Estimated by a model fitted to DFT

estimated r²SCAN+rVV10 predicts that Sb (01$\bar{1}$5) on TaIrTe$_{4}$ (001) has an ideal work of separation (W$_{sep}$) of 0.26 J/m².
estimated r²SCAN+rVV10 gives Nb (110) on TiPtGe (110) (remark: this method failed a lab check: work of separation) an ideal work of separation (W$_{sep}$) of 3.91 J/m².
estimated r²SCAN+rVV10 gives Ge (110) on CoAsS (120) an ideal work of separation (W$_{sep}$) of 1.27 J/m².
estimated r²SCAN+rVV10 gives PtO$_{2}$ (010) on RuSb$_{2}$ (110) an ideal work of separation (W$_{sep}$) of 2.73 J/m².
estimated r²SCAN+rVV10 gives ZrSe$_{3}$ (001) on PbTe (100) an ideal work of separation (W$_{sep}$) of 0.33 J/m².
estimated r²SCAN+rVV10 predicts that Fd-3m YIr2(100) on Pm-3m TbHg(100) has an ideal work of separation (W$_{sep}$) of 4.11 J/m².
estimated r²SCAN+rVV10 predicts that Pm-3m Ti3AlN(110) on P4/nmm HfSiS(001) has an ideal work of separation (W$_{sep}$) of 2.28 J/m².
estimated r²SCAN+rVV10 predicts that Ni$_{3}$C (01$\bar{1}$2) on Zr (0001) has an ideal work of separation (W$_{sep}$) of 4.61 J/m².
estimated r²SCAN+rVV10 predicts that Fm-3m Cu(110) on R-3m Sr2NBr(10-14) (remark: this method failed a lab check: work of separation) has an ideal work of separation (W$_{sep}$) of 1.19 J/m².
estimated r²SCAN+rVV10 predicts that Mo (110) on VH$_{2}$ (111) has an ideal work of separation (W$_{sep}$) of 4.32 J/m².
estimated r²SCAN+rVV10 predicts that Ni$_{3}$P (101) on TmAu (111) has an ideal work of separation (W$_{sep}$) of 3.13 J/m².
estimated r²SCAN+rVV10 gives BaAg$_{5}$ (10$\bar{1}$0) on CuAu (101) an ideal work of separation (W$_{sep}$) of 2.03 J/m².
estimated r²SCAN+rVV10 gives Pm-3m AuZn(110) on P-3m1 Mg3Sb2(10-11) (remark: this method failed a lab check: work of separation) an ideal work of separation (W$_{sep}$) of 1.2 J/m².
estimated r²SCAN+rVV10 gives Im-3m Li(110) on Pm-3m YbPd(111) an ideal work of separation (W$_{sep}$) of 2.01 J/m².
estimated r²SCAN+rVV10 gives Al (111) on Na (111) an ideal work of separation (W$_{sep}$) of 0.8 J/m².
estimated r²SCAN+rVV10 predicts that FeNi$_{3}$ (110) on RuGa$_{2}$ (111) (remark: this method failed a lab check: work of separation) has an ideal work of separation (W$_{sep}$) of 3.2 J/m².